Calculated results with some random noise added

When substitutional C on the O sublattice in o-HfO2 [Pca21] is calculated with approximate HSE06, the +2/+1 level relative to the VBM is 3.32 eV.
When the C_Al-Hf_Al complex in α-Al2O3 [R-3c] is calculated with approximate HSE06 (remark: C_Al–Hf_Al(0) has rearranged away from the named sites; C_Al–Hf_Al(-2) has rearranged away from the named sites), the transition level above valence band (0/-2) is 6.19 eV.